Machine-learning estimates, not calculations

{"compound": "TaTe4 (100) [P4/mcc] on a KZnF3 (110) [Pm-3m] substrate", "method": "estimated r2SCAN+rVV10", "remark": "this method failed a lab check: work of separation", "work of separation [J/m²]": 0.3}
{"compound": "In (001) [I4/mmm] on an YbHg (110) [Pm-3m] substrate", "method": "estimated r2SCAN+rVV10", "work of separation [J/m²]": 1.6}
{"compound": "TbZn (110) [Pm-3m] on a K2PtS2 (011) [Immm] substrate", "method": "estimated r2SCAN+rVV10", "remark": "this method failed a lab check: work of separation", "work of separation [J/m²]": 1}
{"compound": "P63/mmc Nb4AlC3(0001) on I41/amd Sn(110)", "method": "estimated r2SCAN+rVV10", "work of separation [J/m²]": 3.1}
{"compound": "P6222 NbSi2(0001) on F-43m CdS(110)", "method": "estimated r2SCAN+rVV10", "remark": "this method failed a lab check: work of separation", "work of separation [J/m²]": 1.2}
{"compound": "GeTe (11-20) [R3m] on an YFeO3 (001) [Pnma] substrate", "method": "estimated r2SCAN+rVV10", "work of separation [J/m²]": 0.9}
{"compound": "Co2MnSi (211) [Fm-3m] on a Re (0001) [P63/mmc] substrate", "method": "estimated r2SCAN+rVV10", "work of separation [J/m²]": 4.7}
{"compound": "PtSn2 (110) [Fm-3m] on a TbHg (111) [Pm-3m] substrate", "method": "estimated r2SCAN+rVV10", "work of separation [J/m²]": 2.1}
{"compound": "TiB2 (10-12) [P6/mmm] on a ScAuSn (110) [F-43m] substrate", "method": "estimated r2SCAN+rVV10", "remark": "this method failed a lab check: work of separation", "work of separation [J/m²]": 3.2}
{"compound": "Pmmn CuTe(001) on Immm V3B4(001)", "method": "estimated r2SCAN+rVV10", "work of separation [J/m²]": 2.1}
{"compound": "Sb2TeSe2 (0001) [R3m] on a ZnTe (111)A [F-43m] substrate", "method": "estimated r2SCAN+rVV10", "work of separation [J/m²]": 0.3}
{"compound": "P63/mmc Ti(10-11) on Pnma SrCO3(001)", "method": "estimated r2SCAN+rVV10", "remark": "this method failed a lab check: work of separation", "work of separation [J/m²]": 1.6}
{"compound": "In (110) [I4/mmm] on a Ga2O3 (01-12) [R-3c] substrate", "method": "estimated r2SCAN+rVV10", "remark": "this method failed a lab check: work of separation", "work of separation [J/m²]": 0.9}
{"compound": "W (110) [Im-3m] on a TbMg (100) [Pm-3m] substrate", "method": "estimated r2SCAN+rVV10", "work of separation [J/m²]": 3.4}
{"compound": "NbAs (001) [I41md] on a CoGa (111) [Pm-3m] substrate", "method": "estimated r2SCAN+rVV10", "work of separation [J/m²]": 5.1}
{"compound": "ScTe (10-10) [P63/mmc] on a NbB2 (10-11) [P6/mmm] substrate", "method": "estimated r2SCAN+rVV10", "work of separation [J/m²]": 1.2}